Predictions of a model fitted to DFT for materials that may not exist (not simulated directly).

Within ML-r²SCAN+rVV10, Ir(111) on WSi2(101) (molybdenum disilicide structure) is found to have an interface distance d_int of 1.83 angstrom.
Within ML-r²SCAN+rVV10, AgMg(110) on LiF(001) (rock salt structure) is found to have an interface distance d_int of 2.50 angstrom.
HfO2(100) (polar orthorhombic hafnia type) with an Al3Sc(111) overlayer was studied in ML-r²SCAN+rVV10, where its interface distance d_int equals 1.55 angstrom.
HfO2(110) (polar orthorhombic hafnia type) with a Fe(110) overlayer was studied in ML-r²SCAN+rVV10, where its interface distance d_int equals 1.75 angstrom.
Within ML-r²SCAN+rVV10, monazite-structured LaPO4(001) with a Pd(111) overlayer is found to have an interface distance d_int of 1.93 angstrom.
Within ML-r²SCAN+rVV10, orthorhombic perovskite-structured YAlO3(001) with a CuAu(101) overlayer is found to have an interface distance d_int of 2.03 angstrom.
TaN(110) (rock salt type) with a Rh(001) overlayer was studied in ML-r²SCAN+rVV10, where its interface distance d_int equals 1.95 angstrom.
Within ML-r²SCAN+rVV10, fluorite-structured CoSi2(111) with a Co(0001) overlayer is found to have an interface distance d_int of 1.84 angstrom.
Within ML-r²SCAN+rVV10, MnP-structured PtSi(011) with a CuZn(110) overlayer is found to have an interface distance d_int of 1.75 angstrom.
Within ML-r²SCAN+rVV10, Y(0001) on TaN(110) (rock salt structure) is found to have an interface distance d_int of 1.93 angstrom.
Ca(111) on Ta-ended TaN(10−12) (tungsten carbide structure) was studied in ML-r²SCAN+rVV10, where its interface distance d_int equals 2.19 angstrom.
RuAl(110) on Ti-ended Ti2GaC(0001) (211 MAX structure) was studied in ML-r²SCAN+rVV10, where its interface distance d_int equals 2.31 angstrom.
Within ML-r²SCAN+rVV10, rock salt-structured NbN(001) with a Pd(111) overlayer is found to have an interface distance d_int of 2.22 angstrom.
rhombohedral oxyfluoride-structured YOF(0001) with a Pb(111) overlayer was studied in ML-r²SCAN+rVV10, where its interface distance d_int equals 3.14 angstrom.
fluorite-structured CeO2(111) with a Pt(111) overlayer was studied in ML-r²SCAN+rVV10, where its interface distance d_int equals 2.04 angstrom.
ThH2-structured Pt2Si(112) with a Sr(111) overlayer was studied in ML-r²SCAN+rVV10, where its interface distance d_int equals 2.10 angstrom.